Values estimated by a neural network for known or invented materials.

crystal & symmetry & system & functional & surface energy γ [J m⁻²] \\
\hline
Cs$_3$PS$_4$ & I-42m & (101)-oriented surface & ML-r²SCAN & 0.2 \\
ReP$_4$F$_{12}$ & I-43m & (110)-oriented surface & ML-r2SCAN+rVV10 & 0.1 \\
La3Sm & I4/mmm & (101) surface & ML-r²SCAN & 0.8 \\
Ta$_2$ZrO$_7$ & Pmmn & (201)-oriented surface & ML-r2SCAN+rVV10 & 1.1 \\
PbSr$_2$BaTe$_4$ & Pmm2 & (111)-oriented surface & ML-r2SCAN+rVV10 & 0.5 \\
Mo$_{23}$UN$_{48}$ & C222 & (010)-oriented surface & ML-r²SCAN & 1.3 \\
HgCs$_2$GeTe$_3$Se & Cm & (010)-oriented surface & ML-r2SCAN+rVV10 & 0.3 \\
SnIr$_2$Mo$_3$O & Fd-3m & (331)-oriented surface & ML-r²SCAN & 1.9 \\
AlNb$_6$Ta & Cmmm & (100)-oriented surface & ML-r²SCAN & 2.3 \\
ZnNbSi & Pnma & (001)-oriented surface & ML-r²SCAN & 1.6 \\
Rh$_7$PdFe$_7$Tm & I4/mmm & (101)-oriented surface & ML-r²SCAN & 2.1 \\
Ir$_4$AuTm$_3$ & R-3m & (01-15)-oriented surface & ML-r²SCAN & 1.8 \\
Hf$_5$CaSr$_4$O$_{15}$ & R-3m & (01-12)-oriented surface & ML-r²SCAN & 1.3 \\
Mg3GeTe4 & I-42m & (100) surface & ML-r2SCAN+rVV10 & 0.4 \\
Hf$_3$CeO$_8$ & R-3m & (10-17)-oriented surface & ML-r²SCAN & 1.1 \\
ZnMg$_3$S$_4$ & Pmn2$_1$ & (100)-oriented surface & ML-r²SCAN & 0.6 \\
dicalcium hexaborate & P2$_1$/c & (20-1)-oriented surface & ML-r²SCAN & 0.8 \\
Mn$_4$C$_3$Pt & I4/mmm & (101)-oriented surface & ML-r²SCAN & 1.7 \\
Ba2HfTiO6 & Fm-3m & (210) surface & ML-r²SCAN & 1.3 \\
CsBI$_4$ & Pnma & (100)-oriented surface & ML-r2SCAN+rVV10 & 0.2 \\
Sr3Hf2Ti2Be3O14 & P1 & (110) surface & ML-r²SCAN & 1.2 \\
GaInSr$_3$ & Cmcm & (152)-oriented surface & ML-r²SCAN & 0.5 \\
Pd$_2$RhGa$_3$Li$_3$ & P-62m & (11-21)-oriented surface & ML-r2SCAN+rVV10 & 1.2 \\
Sn$_2$CuY & Cmcm & (010)-oriented surface & ML-r²SCAN & 0.6 \\
InHfMn$_2$ & Fm-3m & (100)-oriented surface & ML-r²SCAN & 1.5 \\
Al$_{24}$Pt$_9$Y$_4$ & P-1 & (010)-oriented surface & ML-r²SCAN & 1.6 \\
VRu2Ir & Cmcm & (041) surface & ML-r²SCAN & 2.9 \\
Ru$_8$Sb & R-3 & (01-12)-oriented surface & ML-r²SCAN & 2.2 \\
BaAg2In2 & Pnma & (112) surface & ML-r²SCAN & 0.7 \\
Ni$_3$Zn$_4$Mg$_{24}$SrO$_{32}$ & I4/mmm & (001)-oriented surface & ML-r2SCAN+U & 0.9 \\
In$_2$MgAs$_2$Te & P3m1 & (01-13)-oriented surface & ML-r2SCAN+rVV10 & 0.7 \\
Ca$_4$TlO$_5$ & I4/m & (100)-oriented surface & ML-r2SCAN+rVV10 & 0.8 \\